Hf2Ir6B in R-3m / ML-r2SCAN / colour CIELAB (L*): 75.0
CaSc3Cu4Ir in R3 / ML-r2SCAN / colour CIELAB (L*): 76.1
LaNi3Rh2 in P6/mmm / ML-r2SCAN / colour CIELAB (L*): 83.1
Ca3GaO in Pm-3m / ML-r2SCAN / colour CIELAB (L*): 60.0
In4Sn3Te in Pm-3m / ML-r²SCAN+rVV10 / colour CIELAB (L*): 91.0
ScAl2Zn3P3Pd3 in P2 / ML-r2SCAN / colour CIELAB (L*): 74.7
BaAgAl10 in Pmmm / ML-r2SCAN / colour CIELAB (L*): 89.9
Zr3La2Ga4 in C2/m / ML-r2SCAN / colour CIELAB (L*): 76.4
Y2SnC in P63/mmc / ML-r2SCAN / colour CIELAB (L*): 76.6
Ta4LuC2S in P-6m2 / ML-r2SCAN / colour CIELAB (L*): 76.5
BaMg11S in P4mm / ML-r2SCAN / colour CIELAB (L*): 90.3
Pu2Co2O5Ge2 in I4/mmm / ML-r2SCAN / colour CIELAB (L*): 59.3
Zn2InGa2 in P21 / ML-r2SCAN / colour CIELAB (L*): 93.3
La3Ir4Ga4 in Immm / ML-r2SCAN / colour CIELAB (L*): 79.1
Cu2InSi2 in P1 / ML-r2SCAN / colour CIELAB (L*): 83.2
Be4Zn2Bi3 in I4mm / ML-r2SCAN / colour CIELAB (L*): 83.2
Zn8P in I4/mmm / ML-r2SCAN / colour CIELAB (L*): 91.2
Ti3AlO4 in P4bm / ML-r2SCAN / colour CIELAB (L*): 73.4
GeGaIn in Pnma / ML-r2SCAN / colour CIELAB (L*): 90.6
As2Pd14Rh3Au5 in P63/mmc / ML-r2SCAN / colour CIELAB (L*): 83.0
Ba4NiAu in C2/c / ML-r2SCAN / colour CIELAB (L*): 76.0
Sc3Ru3AsP2 in P-62m / ML-r2SCAN / colour CIELAB (L*): 74.4
Sr4Ge5Si2 in P2/m / ML-r2SCAN / colour CIELAB (L*): 72.7
GaAl12 in Im-3 / ML-r2SCAN / colour CIELAB (L*): 96.6
AlCu2 in P6/mmm / ML-r2SCAN / colour CIELAB (L*): 83.2
CaAg3Sc6 in P21/m / ML-r2SCAN / colour CIELAB (L*): 76.3
Zr10InBi4As2 in P63mc / ML-r2SCAN / colour CIELAB (L*): 75.0
Y2Pd4Ge3Sb in P-4m2 / ML-r2SCAN / colour CIELAB (L*): 76.7
LaSe3Rh2 in Cmmm / ML-r2SCAN / colour CIELAB (L*): 70.9
NbCuSi in Pnma / ML-r2SCAN / colour CIELAB (L*): 76.0
In7Cu16Ir8Au in P4/mmm / ML-r2SCAN / colour CIELAB (L*): 79.4
NiSc5Pd6 in C2/m / ML-r2SCAN / colour CIELAB (L*): 73.3